Within ML-r²SCAN, LaY7Sc2 (Immm) is found to have a formation energy of 0.08 eV/atom.